{"compound": "AgGaSe2", "space_group": "I-42d", "system": "interstitial Ag", "method": "ML-DD-RSH-CAM", "remark": "further charges may be stable", "(0/-) acceptor level above the valence band [eV]": 2.15}
{"compound": "Bi₃Te₁₂H₁₈N₉O₃₄", "space_group": "P2₁/c, #14", "method": "ML-r²SCAN+rVV10", "hole effective mass [m_0]": 4.0}
{"compound": "ZnCdTe (Zn content 18.75%)/InGaSb (In content 50%) interface, coherently strained to (001)-oriented CdTe", "method": "ML-HSE06 with spin–orbit coupling", "remark": "this method failed a lab check", "valence-band offset (first layer minus the second layer) [eV]": -0.73}
{"compound": "K₃V₃Au₂S₂O₁₈", "space_group": "P2₁, #4", "method": "ML-G0W0 with spin-orbit coupling", "estimated band gap [eV]": 4.65}
{"compound": "HfOsB2", "space_group": "Pnma", "system": "(111) surface", "method": "ML-DFT-r2SCAN", "vacuum work function [eV]": 4.19}
{"compound": "calcium gallate (CaGa₂O₄)", "space_group": "P2₁/m, #11", "method": "ML-DFT-HSE06", "electronic part of the relative permittivity (ε_el)": 3.43}
{"compound": "amorphous AlBN (atomic ratio Al:B:N = 14:18:68)", "method": "ML-DFT-r2SCAN", "remark": "a learned potential made the glass", "density ρ [g/cc]": 2.94}
{"compound": "ordered Ba₀.₇₅Sr₀.₂₅Zn₂", "space_group": "P4₂/mcm, #132", "method": "ML-DFT-r2SCAN", "plasma frequency ω_p [eV]": 3.57}
{"compound": "interface between Mg (0001) and SrF₂ (111)", "method": "ML-r²SCAN+rVV10", "remark": "this method failed a lab check", "interfacial cleavage energy [J/m²]": 0.35}
{"compound": "PtPd₅", "space_group": "P6/mmm, #191", "system": "paired Pt-on-Pd and Pd-on-Pt antisites, charge: 0", "method": "ML-DFT-r2SCAN", "swap energy ΔE_swap for two nearby atoms [eV]": 0.12}
{"compound": "Sc₃Ag₂Zn₂", "space_group": "Cmmm, #65", "method": "ML-DFT-r2SCAN", "plasma frequency ω_p [eV]": 3.76}
{"compound": "amorphous VTeS (atomic ratio V:Te:S = 15:7:78)", "method": "ML-r²SCAN+D3", "remark": "a learned potential made the glass", "estimated electronic gap not counting tail states [eV]": 1.44}
{"compound": "NaBaTiSbO₆", "space_group": "P4₂/mmc, #131", "method": "ML-DFT-HSE06", "static dielectric constant ε_0": 46.6}
{"compound": "LaRhZn₄", "space_group": "F-43m, #216", "method": "ML-DFT-HSE06", "estimated band gap [eV]": 0.30}
{"compound": "BaLa₇Al₂Ni₆", "space_group": "Amm2, #38", "method": "ML-DFT-r2SCAN", "K_0 [GPa]": 43.5}
{"compound": "Cs₂Li₅Cu₂IrBr₁₄", "space_group": "I-42m, #121", "method": "ML-r²SCAN+rVV10", "estimated band gap [eV]": 0.42}
{"compound": "interface between CuZn (110) and CdF₂ (110)", "method": "ML-r²SCAN+rVV10 with HSE06 band edges", "Φ_Bn [eV]": 0.55}
{"compound": "GaAsSb (Sb content 50%)/InP interface, coherently strained to (001)-oriented GaAs", "method": "ML-HSE06 with spin–orbit coupling", "remark": "this method failed a lab check", "conduction-band offset (second layer minus the first layer) [eV]": -0.32}
{"compound": "CoSi₂ on top of H-terminated diamond (111)", "method": "ML-DFT-r2SCAN", "γ_int [J/m²]": 0.87}
{"compound": "LaBiO₂S", "space_group": "P2₁/m, #11", "method": "ML-DFT-r2SCAN", "modulus of rigidity (G) [GPa]": 28.8}
{"compound": "amorphous Si₂₃.₉Li₅.₇Ca₅.₃Ti₃O₆₂", "method": "ML-r²SCAN+rVV10", "remark": "a learned potential made the glass", "tensile modulus [GPa]": 67}
{"compound": "BaAg₂PuCl₈", "space_group": "P-1, #2", "method": "ML-r²SCAN+rVV10", "hole effective mass [m_0]": 3.8}
{"compound": "Ti₃Pt on top of BeTe (001)", "method": "ML-DFT-r2SCAN", "γ_int [J/m²]": 0.63}
{"compound": "LiYTe2", "space_group": "I4/mcm", "method": "ML-r²SCAN and r²SCAN+rVV10", "electronic part of the relative permittivity (ε_el)": 8.6}